formula  space group  case  functional  remark  result
PtZn₂O₄  Cmmm, orthorhombic  -  ML-r2SCAN  -  ε_inf 5.46
Te₂Se₃S₁₀I₁₀  P2₁, monoclinic  -  ML-r2SCAN+rVV10  -  average electron effective mass 2.15 m_e
Zr2AlRu3Au2  C2/m  -  ML-r2SCAN  -  ħω_p 3.27 eV
WMgRa₂O₆(211) surface  Fm3̄m, cubic  -  ML-r2SCAN  -  VBM depth below vacuum 4.97 eV
Ti₂MnCo₂S₈  Pmn2₁, orthorhombic  -  ML-r2SCAN+U  -  K0 63 GPa
HfBaNaF₇  Pnma, orthorhombic  -  ML-r2SCAN  without LO-TO splitting  highest Γ-point phonon frequency 559 cm-1
ZnBe31O32  Fmm2  (100) surface  ML-r2SCAN  -  surface energy 1.42 J/m^2
ZnCu₂GeS₄  I4̄2m, tetragonal  gold substituting for zinc  ML-r2SCAN with HSE06 band edges  further charges may be stable  (+1/0) CTL above the VBM 0.04 eV
Ta3Nb2Sb10  P-1  Sb and Ta on each other's sites, charge: 0  ML-r2SCAN+rVV10  -  E_f (close antisite pair) 3.35 eV
WK₂O₄(001) surface  C2, monoclinic  -  ML-r2SCAN+rVV10  -  VBM depth below vacuum 6.37 eV
Tc₂VAlTe₂O₁₅  P2₁/c, monoclinic  -  ML-r2SCAN+rVV10  -  ΔEf -1.80 eV atom⁻¹
Nb(110)/quartz-type GeO₂(0001)  -  -  ML-r2SCAN+rVV10 with HSE06 band edges  -  n-type Schottky barrier height 0.78 eV